Estimates, from a fitted model

Columns: ML-estimated Debye temperature θ_D [K]; ML-estimated highest phonon frequency [cm^-1]; ML-estimated thermal conductivity [W/(m K)]; ML-estimated formation energy [eV per atom]; ML-estimated compression modulus [GPa]
CeGd2Co2B10 = 600 930 13 -0.64 180
Y2Re4RhPd2P10 = 360 460 4.2 -0.72 160
As3P4V3S22 = 210 630 1.7 -0.42 14
Zr1.27Ni2Sn1.73 = 350 250 13 -0.61 140
Fe2.64GeTe1.99Se0.01 = 220 290 5.7 -0.15 43
Ni4Sb10.07Sn1.93 = 240 220 18 -0.20 80
BaAsGa = 240 230 1.5 -0.86 41
Rh15Ta2S15 = 330 420 4.5 -0.55 160
AlC8NO8 = 340 2300 4.2 -0.93 24
Sc3P4Cu4 (space group Immm, no. 71) = 400 350 6.5 -0.92 110
Ni5Sb0.3Si2.7 = 420 410 15 -0.49 180
Dy2V6Ag6Pb4O25 = 270 880 0.9 -1.94 73
MnH9N2F3O2 = 380 3100 1.5 -1.22 29
CdV3S6 = 320 420 2.5 -0.98 90
CeVBi3 = 140 200 2.0 -0.50 59
Rh0.15Nb0.85ReSi = 350 450 5.9 -0.56 260
AgCaN (space group P63/mmc, no. 194) = 330 530 3.6 -0.48 90
LaInCd = 230 150 1.8 -0.51 56
Al0.202Ta0.808Co0.495Ni0.495 = 330 350 12 -0.34 220
P2Pt3 = 240 430 31 -0.49 200
RuYAsO (space group P4/nmm, no. 129) = 360 510 6.7 -2.01 130
W2Ni13Y3 = 370 290 14 -0.28 170
SnY3 = 240 160 5.6 -0.56 53
Mg2Li4Si3O10 = 700 1000 4.1 -2.98 90